Q: What does ML-r²SCAN+rVV10 give for the SrSb₂O₆(112̄0) (P3̄1m)/Lu₂O₂Se(0001) (P3̄m1) interface (remark: this method failed a lab check)?
A: The W_sep is 1.7 J/m^2.